Calculated results with some random noise added

| Compound | Case | Theory | Remark | Result |
|---|---|---|---|---|
| monoclinic HfO2 | migration of the Ti interstitial, q = +4 | approximate HSE06 | - | E_mig along [1 0 1] 2.48 eV |
| monoclinic O2Zr | complex formed by La on the Zr site and Ca on the Zr site | approximate HSE06 | the host may rearrange around Ca_Zr–La_Zr(0); the host may rearrange around Ca_Zr–La_Zr(-1) | (0/-) charge transition level above the VBM 0.83 eV |